Estimated by a model fitted to DFT

ZrO2 (P42/nmc), mobile interstitial Ge with charge +2, tetragonal by ML-predicted HSE06 -> migration barrier 1.97 eV
SiC, Sn_C with a neighbouring V_C in the +2 charge state, 3C by surrogate r2SCAN -> kinetic barrier to long-range diffusion 7.36 eV